Surrogate-model predictions for possibly hypothetical materials (not calculations):

Ccce AuSn4(010) on Fd-3m Ge(110), fit 2 by ML-r²SCAN+rVV10 (remark: this method failed a lab check) -> work of separation W_sep 1.26 J/m²
body-centered tetragonal In(110) deposited on hexagonal Nd2O3(0001) by ML-r²SCAN+rVV10 (remark: this method failed a lab check) -> work of separation W_sep 0.55 J/m²
cubic TaIr3(100) deposited on TiO2(100) [P4_2/mnm] by ML-r²SCAN+rVV10 (remark: this method failed a lab check) -> work of separation W_sep 2.29 J/m²
hexagonal Cr2AlC(0001) deposited on hexagonal Ru(0001) by ML-r²SCAN+rVV10 (remark: this method failed a lab check) -> work of separation W_sep 5.94 J/m²
hexagonal HfB2(11-20) deposited on tetragonal TiAl3(112) by ML-r²SCAN+rVV10 (remark: this method failed a lab check) -> work of separation W_sep 3.72 J/m²
γ-AgI(110) deposited on cubic PrN(100), coincidence cell 2 by ML-r²SCAN+rVV10 (remark: this method failed a lab check) -> work of separation W_sep 0.63 J/m²
tetragonal Sr2ZnN2(110) deposited on rhombohedral Sb2Te3(0001) by ML-r²SCAN+rVV10 (remark: this method failed a lab check) -> work of separation W_sep 0.51 J/m²
β-PbF2(111) deposited on hexagonal LiPd(10-10), coincidence cell 4 by ML-r²SCAN+rVV10 (remark: this method failed a lab check) -> work of separation W_sep 1.27 J/m²
orthorhombic CaAg(111) deposited on rhombohedral NaInSe2(10-14) by ML-r²SCAN+rVV10 (remark: this method failed a lab check) -> work of separation W_sep 1.07 J/m²
Fm-3m PtSn2(110) on P42/mnm GeO2(110), fit 2 by ML-r²SCAN+rVV10 (remark: this method failed a lab check) -> work of separation W_sep 0.91 J/m²
hexagonal La10Si8O3(10-10) deposited on orthorhombic RuP2(101) by ML-r²SCAN+rVV10 (remark: this method failed a lab check) -> work of separation W_sep 2.58 J/m²
monoclinic InTaO4(110) deposited on cubic SiC2N4(100) by ML-r²SCAN+rVV10 (remark: this method failed a lab check) -> work of separation W_sep 1.31 J/m²
tetragonal Ca4As2O(001) deposited on orthorhombic KCuO2(110), coincidence cell 3 by ML-r²SCAN+rVV10 (remark: this method failed a lab check) -> work of separation W_sep 0.82 J/m²
Fm-3m PbSe(110) on Fd-3m Ga(110) by ML-r²SCAN+rVV10 (remark: this method failed a lab check) -> work of separation W_sep 0.98 J/m²
tetragonal FePt(100) deposited on trigonal ZrTe2(0001) by ML-r²SCAN+rVV10 (remark: this method failed a lab check) -> work of separation W_sep 1.46 J/m²
tetragonal Y2BiO2(001) deposited on SnSe(010) [Cmcm] by ML-r²SCAN+rVV10 (remark: this method failed a lab check) -> work of separation W_sep 1.72 J/m²
I41md NbP(001) on R-3 ZnPtF6(01-12) by ML-r²SCAN+rVV10 (remark: this method failed a lab check) -> work of separation W_sep 4.16 J/m²
hexagonal PtSb(10-11) deposited on cubic YN(100) by ML-r²SCAN+rVV10 (remark: this method failed a lab check) -> work of separation W_sep 1.74 J/m²
zinc-blende ZnTe(110) deposited on cubic GaAs(100) by ML-r²SCAN+rVV10 (remark: this method failed a lab check) -> work of separation W_sep 0.75 J/m²
hexagonal HfB2(0001) deposited on cubic SiC2N4(111) by ML-r²SCAN+rVV10 (remark: this method failed a lab check) -> work of separation W_sep 2.57 J/m²
L21 Co2MnGe(110) deposited on rhombohedral Sb2Te3(0001) by ML-r²SCAN+rVV10 (remark: this method failed a lab check) -> work of separation W_sep 1.27 J/m²
MAX-phase V2GaC(0001) deposited on λ-LaBO3(011) by ML-r²SCAN+rVV10 (remark: this method failed a lab check) -> work of separation W_sep 1.11 J/m²
tetragonal Co2B(101) deposited on orthorhombic YF3(010) by ML-r²SCAN+rVV10 (remark: this method failed a lab check) -> work of separation W_sep 0.66 J/m²
hexagonal TaB2(10-12) deposited on cubic Si(111) by ML-r²SCAN+rVV10 (remark: this method failed a lab check) -> work of separation W_sep 3.23 J/m²